# Approximate values from a learned model for possibly hypothetical materials (not calculations)

ML-HSE06 gives NbTeF2 (space group P4/mmm) a predicted band gap of 0.00 eV.

ML-HSE06 gives hexagonal Ni7Al5 (space group P6222, no. 180) a predicted band gap of 0.00 eV.

ML-HSE06 predicts that hexagonal Be5HgI9Cl3 (space group P63/mmc, no. 194) has a predicted band gap of 2.98 eV.

ML-HSE06 gives InNb4Br11 (space group Pmma) a predicted band gap of 1.13 eV.